{"formula": "rhombohedral Cs3K3CdCl8", "sg": "R-3m, No. 166", "xc": "ML-r²SCAN+rVV10", "hole mass [m_e]": 10.3}
{"formula": "tetragonal Ag2Zn2O5", "sg": "P42mc, No. 105", "xc": "ML-DFT (r2SCAN)", "hole mass [m_e]": 2.78}
{"formula": "LiSr4(CO2)3I3", "sg": "P63/mmc", "xc": "ML-DFT (r2SCAN)", "hole mass [m_e]": 2.59}
{"formula": "triclinic C30H30Si6O4", "sg": "P-1, No. 2", "xc": "ML-r²SCAN+rVV10", "hole mass [m_e]": 6.8}
{"formula": "Sr2ZnAsP", "sg": "Cmc21", "xc": "ML-r²SCAN+rVV10", "hole mass [m_e]": 0.42}
{"formula": "K3Ag2TiF9", "sg": "P-3m1", "xc": "ML-DFT (r2SCAN)", "hole mass [m_e]": 2.81}
{"formula": "orthorhombic AgAlSeTe", "sg": "I212121, No. 24", "xc": "ML-DFT (r2SCAN)", "hole mass [m_e]": 0.86}
{"formula": "rhombohedral Mg2TeO", "sg": "R-3m, No. 166", "xc": "ML-r²SCAN+rVV10", "hole mass [m_e]": 0.57}
{"formula": "monoclinic Ca2Al2Ga8IrO16", "sg": "C2/m, No. 12", "xc": "ML-DFT (r2SCAN)", "hole mass [m_e]": 6.9}
{"formula": "rhombohedral Sr3NiMnO6", "sg": "R-3c, No. 167", "xc": "ML-r²SCAN+U", "hole mass [m_e]": 5.3}
{"formula": "triclinic Fe6O11", "sg": "P-1, No. 2", "xc": "ML-r²SCAN+U", "hole mass [m_e]": 4.0}
{"formula": "trigonal K3RbNa2As2", "sg": "P3m1, No. 156", "xc": "ML-r²SCAN+rVV10", "hole mass [m_e]": 3.5}
{"formula": "cubic ZnCu3Ga2Ta2O12", "sg": "Pn-3, No. 201", "xc": "ML-DFT (r2SCAN)", "hole mass [m_e]": 8.2}
{"formula": "rhombohedral Ca3Bi2Al2O3", "sg": "R32, No. 155", "xc": "ML-DFT (r2SCAN)", "hole mass [m_e]": 0.47}
{"formula": "Al2AsP", "sg": "P3m1", "xc": "ML-DFT (r2SCAN)", "hole mass [m_e]": 0.65}
{"formula": "triclinic Sr6Sb2O11", "sg": "P1, No. 1", "xc": "ML-DFT (r2SCAN)", "hole mass [m_e]": 9.1}